Estimated by a model fitted to DFT

I41/amd Sn(100) on Pbcn MgTe2O5(110) by ML-predicted r2SCAN+rVV10 (remark: this method failed a lab check: work of separation) -> work of separation 0.51 J/m²
Pm-3m FeNi3(110) on Cmc21 MoP2(111) by ML-predicted r2SCAN+rVV10 -> work of separation 3.85 J/m²
Pm-3m BaZrO3(100) on Pm-3m CsPbBr3(100) by ML-predicted r2SCAN+rVV10 -> work of separation 1.04 J/m²
P63/mmc Lu(0001) on Fm-3m Li3Sb(111) by ML-predicted r2SCAN+rVV10 (remark: this method failed a lab check: work of separation) -> work of separation 1.22 J/m²
Fm-3m Cu(100) on R-3m RbTmO2(0001) by ML-predicted r2SCAN+rVV10 (remark: this method failed a lab check: work of separation) -> work of separation 0.41 J/m²
Pbca PdSe2(001) on P4/nmm SrHBr(001) by ML-predicted r2SCAN+rVV10 -> work of separation 0.41 J/m²
Pm-3m HoHg(100) on Fm-3m NaBr(100) by ML-predicted r2SCAN+rVV10 (remark: this method failed a lab check: work of separation) -> work of separation 0.52 J/m²
Fm-3m Ni(111) on C2/m TiO(20-1) by ML-predicted r2SCAN+rVV10 -> work of separation 3.61 J/m²
R-3c ScBO3(10-14) on R-3c Cr2O3(10-11) by ML-predicted r2SCAN+rVV10 -> work of separation 1.31 J/m²
P63/mmc Pm(0001) on P42/mnm IrO2(110) by ML-predicted r2SCAN+rVV10 -> work of separation 5.01 J/m²
Pm-3m NbIr3(110) on Im-3m Ta(110) by ML-predicted r2SCAN+rVV10 -> work of separation 6.06 J/m²
P42/mnm MoO2(100) on I41md NbAs(001) by ML-predicted r2SCAN+rVV10 -> work of separation 3.1 J/m²